Estimated by a model fitted to DFT

Task: estimate the estimated HSE06 result for the complex formed by substitutional Mg on the In site and Cr in an interstitial position in monoclinic IGZO in P2/m (ordered arrangement of the alloy atoms).
Answer: E_bind (energy cost of separating the pair) for (Mg_In-Cr_i)^{••} from Mg_In′ + Cr_i^{•••} 1.77 eV

Q: What does ML-predicted HSE06 give for the complex formed by substitutional Mg on the Zr site and substitutional Ta on the Zr site in monoclinic HZO in Pc (ordered arrangement of the alloy atoms)?
A: The E_bind (energy cost of separating the pair) for (Mg_Zr-Ta_Zr)^{•} from Mg_Zr^{×} + Ta_Zr^{•} is 0.26 eV.

Task: estimate the surrogate HSE06 result for the complex formed by substitutional Li on the Hf site and a vacant O site in orthorhombic hafnia in Pca2_1.
Answer: E_bind (energy cost of separating the pair) for (Li_Hf-Va_O)′ from Li_Hf′′′ + Va_O^{••} 2.41 eV

Q: What does ML-estimated HSE06 give for the complex formed by substitutional Be on the Ga site and vanadium in an interstitial position in beta-gallium(III) oxide?
A: The E_bind (energy cost of separating the pair) for (Be_Ga-vanadium_i)^{•} from Be_Ga′ + vanadium_i^{••} is 1.59 eV.

Task: estimate the ML-estimated HSE06 result for the complex formed by substitutional B on the Al site and F in an interstitial position in sapphire (aluminum oxide).
Answer: E_bind (energy cost of separating the pair) for (B_Al-F_i)^{•} from B_Al^{•} + F_i^{×} 1.24 eV

Task: estimate the surrogate HSE06 result for the complex formed by substitutional N on the As site and substitutional Y on the Ga site in zinc-blende gallium(III) arsenide.
Answer: E_bind (energy cost of separating the pair) for (N_As-Y_Ga)^{×} from N_As^{×} + Y_Ga^{×} 0.69 eV

Q: What does estimated HSE06 give for the complex formed by substitutional F on the N site and Cu in an interstitial position in h-boron nitride?
A: The E_bind (energy cost of separating the pair) for (F_N-Cu_i)^{×} from F_N^{×} + Cu_i^{×} is 2.62 eV.

Q: What does surrogate HSE06 give for the complex formed by substitutional B on the In site and substitutional Mo on the In site in bixbyite indium(III) oxide?
A: The E_bind (energy cost of separating the pair) for (B_In-Mo_In)^{•} from B_In^{×} + Mo_In^{•} is 0.33 eV.